Estimates for ideal, clean interfaces

When Cu (111) on wurtzite CuI (0001)B is calculated with surrogate r2SCAN+rVV10 (remark: this method failed a lab check: work of separation), the interface separation energy is 0.94 J m⁻².
We ran surrogate r2SCAN+rVV10 on TiSi2 (010) [Cmcm] on NiGe (011) and found that its interface separation energy is 2.85 J m⁻².
We ran surrogate r2SCAN+rVV10 on Pt (100) on MoB (001) and found that its interface separation energy is 4.84 J m⁻².
When ZrAl3 (001) on YbPd (111) is calculated with surrogate r2SCAN+rVV10, the interface separation energy is 3.39 J m⁻².